Approximate values: calculated results with some random noise added.

The approximate HSE06 number for the binding energy (positive if they attract) (Fermi level at the host's own trapped hole's level) of the Sc_Hf–Si_Hf complex in orthorhombic HfO2 (Pca2_1, orthorhombic) (remark: the host may rearrange around Sc_Hf–Si_Hf(+2); the host may rearrange around Sc_Hf(+1)) is about -0.26 eV.
The table lists the approximate r2SCAN with HSE06 band edges hole barrier for the interface between PtGe2 and Cd2SeTe(110) (remark: this method failed a lab check: a barrier's change between two contacts on one III–V crystal; this method failed a lab check: a barrier's change between two nitrides or other such compounds on Si or Ge) as about 1.00 eV.
Question: For Ag alloyed with Ba (T = 750 K), what is the free energy of segregation to grain boundaries in approximate r²SCAN? Answer: about -1.1 eV.
If you need the metastable transition level below conduction band (+3/+2) for the Bi_Si–Si_i complex in Si-I, approximate HSE06 gives about 1.22 eV.
If you need the migration barrier (in all three dimensions) for interstitial Mo diffusion in zincblende BN (q = +2), approximate r²SCAN gives 1.51 eV.
The upper bound on the migration barrier (in all three dimensions) that approximate r²SCAN assigns to interstitial Zr diffusion in θ-Al2O3 (q = +4) (remark: r2SCAN's barrier changed by +0.51 eV from the smaller supercell to the larger, so it may not be converged in the cell's size; In r2SCAN a form with the displaced host atom further from the guest, or the host further rearranged, lies up to 0.3 eV below the lowest compact form) is 2.9 eV.
According to approximate r2SCAN+rVV10 with HSE06 band edges, the valence offset (film less substrate) for orthorhombic RuAs2(010) with a 6H SiC(0001)B overlayer equals -0.50 eV.
Checked the approximate HSE06 transition level below conduction band (+2/+1) for Vac_O in wurtzite BeO (P6_3mc, hexagonal) and got 5.43 eV.
The electron barrier from the first layer into the second that approximate HSE06 + spin-orbit coupling assigns to Hg0.4375Cd0.5625Te/CdSe0.4375Te0.5625 on CdTe(001) is about 0.44 eV.
Approximate r²SCAN partition energy (inside Ge less inside Si0.25Ge0.75) for Cl_i at the Ge/Si0.25Ge0.75(001) heterointerface (1.59×10¹⁴ per cm²) (remark: another sort of site lies lower; the alloy is an ordered stand-in): about 0.23 eV.
The short answer is that the approximate r²SCAN migration barrier (in all three dimensions) for interstitial F diffusion in zincblende CdTe (q = -1) is about 1.58 eV.
Approximate r²SCAN puts the segregation energy (from the interior of GaN) for O in place of N at the interface of AlN on GaN(0001) (0.71×10¹⁴ per cm²) at 0.24 eV.
According to approximate r2SCAN+rVV10, the unrelaxed work of separation for RuAl(110)/ML ZrNCl equals about 0.55 J/m².
Turning to O substituting for N at the Al0.25Ga0.75N/GaN(0001) heterointerface (0.95×10¹⁴ per cm²), the approximate r²SCAN segregation energy (from the interior of GaN) amounts to -0.02 eV.
